Source of all values: a machine-learned model estimating the named method's output, not calculations or measurements. Some random noise has been added.

Our ML-r2SCAN+rVV10 estimate of the relaxed interfacial work of separation for the Ag(111)/B-ended W2B(001) (CuAl2 structure) interface with a sheet density of 1.2e15 O atoms per cm² (remark: this method has passed no lab check, and failed one on pairs that react) is 0.4 J/m².
Estimated impurity-modified work of separation for La2SiO5(100) (X1 oxyorthosilicate structure) coated with Cu(111), with N at a dose of 8.6e14 cm^-2 at the boundary (remark: not checked against measurements) (ML-r2SCAN): 0.3 J/m².
The value we adopt for the ML-r2SCAN interfacial work of separation (both surfaces relaxed, impurity retained by the one that binds it more strongly) of MnP-type NiGe(011) covered first with N at an areal density of 14.0 nm^-2 and then with Cu(111) (remark: not checked against measurements) is about 0.0 J/m2.
For the work of separation (relaxed separated slabs minus the joined interface, per unit area, with the impurity on its preferred side) of Ta(110) on MoN(10-10) (δ-MoN structure) with a sheet density of 7.8e14 C atoms per cm² between them (remark: this method has passed no lab check, and failed one on pairs that react), ML-r2SCAN+rVV10 yields 2.3 J/m2.
The value we adopt for the ML-r2SCAN+rVV10 impurity-modified work of separation of Mo(110) on LaOCl(001) (matlockite structure) with 2.4e14 O atoms per square centimetre where the two meet (remark: this method failed a lab check: a work of adhesion's change between two substrates) is about 0.9 J/m².
Density functional theory with ML-r2SCAN puts the relaxed work of separation (impurity left on the energetically preferred surface) for the Nb(110)/LiTaO3(10-10) (lithium niobate structure) interface after the addition of N at 10.7 atoms per nm² (remark: not checked against measurements) at 1.3 J/m².
If ML-r2SCAN is used for W(110) on monazite-type LaPO4(010) with 4.6 Mg atoms per square nanometre where the two meet (remark: not checked against measurements), the resulting relaxed separation work is about 1.0 J/m².
